Values estimated by a neural network for known or invented materials:

AlP in F-43m, Si on P's site by ML-HSE06 hybrid DFT (remark: further charges may be stable) -> charge-state transition level (0/−) under the CBM 1.47 eV
Ag2SnTe2S in Cmc21, Sn vacancy by ML-r2SCAN+rVV10 with HSE06 band edges (remark: further charges may be stable) -> charge-state transition level (0/−) under the CBM 0.28 eV
LiAlGe in F-43m, Li-on-Al antisite by ML-r2SCAN with HSE06 band edges (remark: further charges may be stable) -> charge-state transition level (0/−) under the CBM 0.42 eV
Mg2SnSiP4 in I-4, Al on Sn's site by ML-HSE06 hybrid DFT (remark: further charges may be stable) -> charge-state transition level (0/−) under the CBM 2.19 eV
olivine magnesium orthogermanate, C substituting for O by ML-r2SCAN with HSE06 band edges (remark: further charges may be stable) -> charge-state transition level (0/−) under the CBM 1.82 eV
K2S in Fm-3m, V on S's site by ML-r2SCAN+rVV10 with HSE06 band edges (remark: further charges may be stable) -> charge-state transition level (0/−) under the CBM 0.12 eV
Tl₃B₃S₁₀ in P-1, missing S atom by ML-r2SCAN+rVV10 with HSE06 band edges (remark: further charges may be stable) -> charge-state transition level (0/−) under the CBM 0.68 eV
ZnTiTeO₆ in P-31c, Zn-on-Te antisite by ML-DD-RSH-CAM (remark: further charges may be stable) -> charge-state transition level (0/−) under the CBM 3.23 eV